Machine-learning estimates, not calculations

zinc-blende ZnSe [No. 216], diffusion of zinc-site phosphorus via zinc vacancies, q=+1 / ML-predicted DFT-HSE06 / migration barrier 2.4 eV
GeO2 [P3121], P migration by the interstitial mechanism, α-quartz, charge +3 / ML-DFT-HSE06 / migration barrier 1.57 eV
θ-alumina [No. 12], diffusion of oxygen-site arsenic via oxygen vacancies, q=+3 / ML-DFT-r2SCAN / migration barrier 2.53 eV
3C-silicon carbide [No. 216], diffusion of silicon-site titanium via silicon vacancies, q=-1 / ML-predicted DFT-r2SCAN / migration barrier 4.24 eV
zinc-blende gallium phosphide [No. 216], interstitial platinum diffusion, q=0 / ML-DFT-r2SCAN / migration barrier 0.69 eV
rock-salt magnesium oxide [No. 225], diffusion of magnesium-site yttrium via magnesium vacancies, q=-1 / surrogate DFT-r2SCAN / migration barrier 2.81 eV
polar orthorhombic hafnium oxide [No. 29], interstitial palladium diffusion, q=0 / ML-DFT-r2SCAN / migration barrier 1.41 eV